Learned estimates of DFT results for known or invented materials (not simulated directly).

When a crystalline IrC/a-Al2O3 stack, with 7 interfacial O atoms per nm² is calculated with ML-r2SCAN (remark: a learned potential made the glass; this method failed a lab check), the WF_eff is 5.43 eV.

When triclinic Cr1 O6 Ta2 in No. 2 is calculated with ML-r2SCAN+U, the B0 is 135 GPa.

We ran ML-r2SCAN on hexagonal Ga1 Mn4 S2 Sn1 in No. 187 and found that its predicted bandgap energy is 0.00 eV.

We ran ML-HSE06 on monoclinic Ba1 Co1 Cu1 O6 W1 in No. 8 and found that its electronic dielectric constant is 4.28.

When orthorhombic Ag2 Ge1 Sc1 Se4 in No. 31 is calculated with ML-r2SCAN+rVV10, the B0 is 47.3 GPa.

When monoclinic Bi1 La1 O1 S2 in No. 12 is calculated with ML-HSE06, the predicted bandgap energy is 2.08 eV.

We ran ML-r2SCAN on InTiIrO6 in P42nm and found that its high-frequency dielectric constant ε∞ (r2SCAN) is 9.5.

When Ca5Au3 on InAlAs2(001) is calculated with ML-r2SCAN, the interface energy E_int is -0.96 J/m^2.